These calculated values have been blurred a little, so none is exact.

Question: For the interface of AlP with AlGaAs (Al content 31.25%) on a (001) AlP substrate, what is the hole barrier from the first layer into the second in approximate HSE06 + SOC? Answer: -1.0 eV.
The approximate DFT-r2SCAN number for the lowest energy found relative to the nearest pair (charge -2, 4.37 Å apart) of the N_O–Y_Zr complex in zircon-type ZrSiO4 is about -0.6 eV.
In this work, the work of separation for P-3m1 Ta2C(10-10) on P42/nmc Nb4O5(101) at the approximate r2SCAN+rVV10 level is 3.65 J/m².
For reference, the approximate DFT-r2SCAN transition level above valence band (+2/+1) for Va_C in 3C-silicon carbide is 1.48 eV.
[approximate DFT-HSE06] The transition level below conduction band (0/-1) for the N_Te–Va_Zn complex in zinc-blende ZnTe (remark: N_Te–v_Zn can rearrange into a lower defect) is about 1.42 eV.
Property: migration barrier (in all three dimensions); system: Mn diffusing interstitially in bixbyite scandium oxide (q = +3, unpaired electrons: 4); approximate DFT-HSE06 value: 0.8 eV.
The approximate DFT-HSE06 data give the binding energy (positive if they attract) (between neutral defects) for the Re_W–Va_W complex in 2H-tungsten diselenide (No. 194) (remark: the donor level of Re_W is probably too deep) as about 1.2 eV.
In the case of diffusion of the Zr_Al-Va_Al complex in fcc aluminum, the top of the highest hop in which the guest moves from approximate DFT-r2SCAN is 1.38 eV.
The approximate r2SCAN+rVV10 with HSE06 band edges functional places the hole barrier from the lower sheet into the upper for a BiBrTe/BiOBr heterobilayer (remark: this method failed a lab check: barrier for holes) at about -1.81 eV.
Approximate DFT-r2SCAN predicts the segregation energy at the deepest site for Pd dissolved in Ir at 500 K to be -0.36 eV.
Here the metastable transition level above valence band (-2/-3) for the Si_Y–Va_Y complex in bixbyite yttrium oxide is given by approximate DFT-HSE06 as about 4.9 eV.
Applied to Be in place of Al or In at the interface of In0.5Al0.5As on InP(001) (1.43×10¹⁴ per cm²), approximate DFT-r2SCAN gives the energy relative to the main interface site (in place of In, in the seventh atomic layer of InP) as 0.2 eV.
Note on diffusion of the Ti_Zn-Va_Zn complex in zinc-blende ZnTe (q = 0): top of the highest hop in which the guest moves with approximate DFT-r2SCAN is about 0.93 eV.
The entry for a SnO/GaS heterobilayer records the approximate r2SCAN+rVV10 with HSE06 band edges electron barrier from the lower sheet into the upper as 1.4 eV.
System: tin substituted for aluminum or gallium at the interface between AlN and the GaN(0001) substrate (impurity sheet density 2.85×10¹⁴ cm⁻²); functional: approximate DFT-r2SCAN; partition energy (inside AlN less inside GaN): 0.4 eV.
According to approximate DFT-HSE06, the binding energy (positive if they attract) (C_O(+5) + F_i(-1) → C_O–F_i(+4)) for the C_O–F_i complex in monoclinic zirconia (remark: C_O–F_i(+4) can rearrange into a lower defect; C_O–F_i can rearrange into a lower defect; F_i can rearrange into a lower defect) equals 2.42 eV.
For the hole barrier of MoPt2Si3 on O-terminated diamond(111) (remark: this method failed its lab check), approximate r2SCAN with HSE06 band edges yields about 2.3 eV.
What does approximate DFT-HSE06 give for the migration barrier (along [0 0 1]) of Co diffusing interstitially in α-quartz germanium dioxide (q = +2, unpaired electrons: 3)? 0.14 eV.
